Estimates, from a fitted model

For each compound: ML-estimated linear thermal expansion coefficient [10⁻⁶ K⁻¹]; ML-estimated highest optical mode frequency [cm⁻¹]; ML-estimated melting point [kelvin]; ML-estimated enthalpy of formation [eV/atom]
Cu0.99Fe0.01, 16.7, 250, 1301, 0.01
OSn3As3 (Pnma), 13.8, 470, 858, -0.42
CsH3SO5, 31.8, 2900, 561, -1.51
SiSn3, 6.3, 330, 662, 0.02
Tb3Ta0.85V0.15O7, 8.5, 850, 2338, -3.66
Al2Zn3Si3O12, 6.3, 1000, 1778, -2.88
Zn2FeH6 (Fm-3m), 22.6, 1900, 754, -0.03
Sr2LaLu3Nb4O18, 9.4, 860, 1981, -3.39
Ba2Li3Ca4As5, 15.9, 330, 1522, -1.18
LaAl4Co3O12, 8.0, 780, 1854, -2.70
ordered Ba0.5Ca0.5S, 13.9, 260, 2237, -2.42
EuVSe4, 14.2, 320, 1191, -1.17
Ti6AlSiO0.02C3.98, 9.5, 680, 2504, -0.90
V0.33Ti0.67O2, 8.5, 830, 2027, -3.02
Te3Al, 20.3, 340, 924, -0.38
KY(TeO4)2, 11.4, 810, 1448, -1.94
CrSO2, 7.5, 830, 1285, -1.67
AlInSb2, 5.4, 320, 953, -0.21
ZnS0.05Se0.95, 8.0, 260, 1705, -0.87
Cs0.98Rb0.02VCl3, 29.0, 320, 1074, -1.96
Ti1.5Hf1.5GeC2, 7.8, 660, 2663, -0.95
F, 44.1, 1100, 78.0, -0.22
Li4Al4Si19, 7.8, 480, 1154, -0.08
Cu2Ga0.02Ge0.98Se3, 9.5, 280, 976, -0.30